ML estimates for real and hypothetical materials (not calculations):

monoclinic ThAs$_2$ (P2$_1$/c, no. 14) by ML-r2SCAN and r2SCAN+rVV10 → static permittivity 27.2
beta-Hg$_3$K$_2$Ge$_2$S$_8$ by ML-r2SCAN and r2SCAN+rVV10 → static permittivity 10.6